Q: What does ML-HSE06 with spin-orbit coupling where it matters, over all directions give for monoclinic ZnIr$_2$S$_5$ (zinc iridium sulfide) (C2/m, No. 12)?
A: The average electron effective mass is 0.93 m₀.

Task: estimate the ML-DFT-r2SCAN result for triclinic Ca$_6$Zr$_7$Tc(BO$_3$)$_{14}$ (P1, No. 1).
Answer: average electron effective mass 26.1 m₀

Task: estimate the ML-r2SCAN+rVV10 result for monoclinic Li$_3$Pu$_2$PaIn$_3$Cl$_{18}$ (P2/c, No. 13).
Answer: average electron effective mass 25.8 m₀

Task: estimate the ML-DFT-r2SCAN result for Lu4Hf3Se12 (C2/m).
Answer: average electron effective mass 0.59 m₀

Task: estimate the ML-r2SCAN+rVV10 result for rhombohedral Tl$_8$PdPb$_7$O$_7$F$_{13}$ (R$\bar{3}$m, No. 166).
Answer: average electron effective mass 2.71 m₀

Q: What does ML-r2SCAN+rVV10 give for trigonal Sr$_3$Te$_2$O (P$\bar{3}$m1, No. 164)?
A: The average electron effective mass is 0.42 m₀.

Task: estimate the ML-DFT-r2SCAN result for HgBe4Te2Se2 (P3m1).
Answer: average electron effective mass 0.41 m₀

Task: estimate the ML-r2SCAN+U result for KLaNiO3 (Cmcm).
Answer: average electron effective mass 7.9 m₀

Q: What does ML-DFT-r2SCAN give for Li8OBr3Cl3 (R-3m)?
A: The average electron effective mass is 0.48 m₀.

Q: What does ML-DFT-r2SCAN give for monoclinic V$_2$Mo$_3$O$_{14}$ (vanadium molybdenum oxide) (P2$_1$/m, No. 11)?
A: The average electron effective mass is 1.36 m₀.

Q: What does ML-r2SCAN+rVV10 give for monoclinic ordered Zn$_4$S$_3$Br$_{1.5}$Cl$_{0.5}$ (P2, No. 3)?
A: The average electron effective mass is 0.268 m₀.

Q: What does ML-r2SCAN+rVV10 give for monoclinic SnSi$_2$Te$_6$ (C2/c, No. 15)?
A: The average electron effective mass is 0.46 m₀.

Q: What does ML-r2SCAN+U give for triclinic ZnP$_4$O$_{11}$ (zinc ultraphosphate) (P$\bar{1}$, No. 2)?
A: The average electron effective mass is 0.55 m₀.

Q: What does ML-r2SCAN+rVV10 give for hexagonal RbCaPO$_4$·6H$_2$O (P6$_3$mc, No. 186)?
A: The average electron effective mass is 0.51 m₀.

Q: What does ML-r2SCAN+U give for Ca3Ti5O12 (R3m)?
A: The average electron effective mass is 4.2 m₀.

Q: What does ML-r2SCAN+rVV10 give for monoclinic MnSb$_2$N$_4$Cl$_8$S$_4$ (C2/c, No. 15)?
A: The average electron effective mass is 7.4 m₀.

Q: What does ML-DFT-r2SCAN give for tetragonal Cs$_3$ZnH$_5$ (cesium zinc hydride) (P4/mbm, No. 127)?
A: The average electron effective mass is 0.74 m₀.

Task: estimate the ML-DFT-r2SCAN result for orthorhombic AsCdSe$_2$Cl (Pnma, No. 62).
Answer: average electron effective mass 0.38 m₀

Task: estimate the ML-r2SCAN+U+rVV10 result for triclinic V$_5$NiTeBr$_4$Cl$_9$ (P$\bar{1}$, No. 2).
Answer: average electron effective mass 12.3 m₀

Task: estimate the ML-r2SCAN+rVV10 result for tetragonal Na$_2$Mg$_2$OS$_2$ (I4/mmm, No. 139).
Answer: average electron effective mass 0.34 m₀

Task: estimate the ML-r2SCAN+rVV10 result for Rb2CdSiTe4 (I-42m).
Answer: average electron effective mass 0.38 m₀

Q: What does ML-DFT-r2SCAN give for tetragonal ThHgBi$_2$Se$_3$S$_3$ (P4/mmm, No. 123)?
A: The average electron effective mass is 0.197 m₀.

Q: What does ML-r2SCAN+rVV10 give for tetragonal COBrF$_4$ (I4cm, No. 108)?
A: The average electron effective mass is 7.5 m₀.

Q: What does ML-r2SCAN+U give for CaFe3Nb8O24 (C2)?
A: The average electron effective mass is 3.2 m₀.